| Crystal | Theory | Smallest cross-interface atomic separation [Å] |
|---|---|---|
| P6/mmm AlB2(0001) on P63/mmc La(0001) | ML-r²SCAN+rVV10 | 2.58 |
| trigonal Se (10-10) covered by cubic Ir (110) | ML-r²SCAN+rVV10 | 2.38 |
| monoclinic HfZrO<sub>4</sub> (001) [ferroelectric hafnia (100)] covered by tetragonal Zn<sub>3</sub>P<sub>2</sub> (100) | ML-r²SCAN+rVV10 | 1.99 |
| tetragonal BaWO<sub>4</sub> (101) covered by cubic PbTe (111) | ML-r²SCAN+rVV10 | 2.54 |
| hexagonal La (0001) covered by cubic FeCo (110) | ML-r²SCAN+rVV10 | 2.67 |
| bcc Ta (110) covered by cubic MgPd (110), coincidence cell 2 | ML-r²SCAN+rVV10 | 2.68 |
| Cmc21 WP2(010) on P-6m2 WC(10-10) | ML-r²SCAN+rVV10 | 1.80 |
| tetragonal CdSiAs<sub>2</sub> (110) covered by rhombohedral BaTiO<sub>3</sub> (11-20) | ML-r²SCAN+rVV10 | 1.71 |
| zircon-type GdVO<sub>4</sub> (110) covered by orthorhombic CaSO<sub>4</sub> (010) | ML-r²SCAN+rVV10 | 2.36 |
| tetragonal SrMoO<sub>4</sub> (001) covered by orthorhombic Sb<sub>2</sub>Se<sub>3</sub> (100) | ML-r²SCAN+rVV10 | 2.95 |
| cubic CdTe (100) covered by cubic RuSi (100), coincidence cell 2 | ML-r²SCAN+rVV10 | 2.60 |
| cubic La (111) covered by tetragonal ZrO<sub>2</sub> (101), coincidence cell 2 | ML-r²SCAN+rVV10 | 2.37 |
| α-GaGeTe (0001) covered by orthorhombic Cu<sub>3</sub>Sn (100) | ML-r²SCAN+rVV10 | 2.95 |
| monoclinic TaAs<sub>2</sub> (20-1) covered by cubic Rb<sub>2</sub>Se (111), coincidence cell 2 | ML-r²SCAN+rVV10 | 3.17 |
| tetragonal Sr<sub>4</sub>As<sub>2</sub>O (001) covered by orthorhombic Y<sub>3</sub>Ge<sub>4</sub> (001) | ML-r²SCAN+rVV10 | 2.79 |
| tetragonal Ba<sub>2</sub>ZnN<sub>2</sub> (001) covered by rock-salt HoS (100) | ML-r²SCAN+rVV10 | 2.16 |
| cubic LaZn (111) covered by tetragonal Sn (100) | ML-r²SCAN+rVV10 | 2.75 |
| trigonal MgO<sub>2</sub>H<sub>2</sub> (0001) covered by hexagonal C (0001), coincidence cell 2 | ML-r²SCAN+rVV10 | 2.52 |
| orthorhombic InVO<sub>4</sub> (001) covered by tetragonal SnO<sub>2</sub> (101), coincidence cell 2 | ML-r²SCAN+rVV10 | 2.03 |
| defect chalcopyrite ZnIn<sub>2</sub>Se<sub>4</sub> (100) covered by cubic Cu<sub>3</sub>NbS<sub>4</sub> (110) | ML-r²SCAN+rVV10 | 2.31 |
| Pm-3m RbCaF3(110) on P63/mmc InGaO3(0001), fit 2 | ML-r²SCAN+rVV10 | 1.88 |
| Pm-3n Nb3Pt(110) on P63/mmc BN(0001) | ML-r²SCAN+rVV10 | 2.32 |
| F-43m AlAs(110) on P6/mmm BaAg5(0001) | ML-r²SCAN+rVV10 | 2.51 |
| tetragonal InGaP<sub>2</sub> (100) [zincblende (110)] covered by tetragonal Mn<sub>2</sub>Au (001) | ML-r²SCAN+rVV10 | 2.35 |